Surrogate-model predictions

With ML-r²SCAN+rVV10, we obtain for the hexagonal Ta₂AlC(0001)/cubic Nb₃Pt(100) interface a work of separation of 5.39 J/m².
Calculations on the cubic Cu₃NbS₄(100)/cubic Ge(100) interface with ML-r²SCAN+rVV10 yield a work of separation of 0.72 J/m².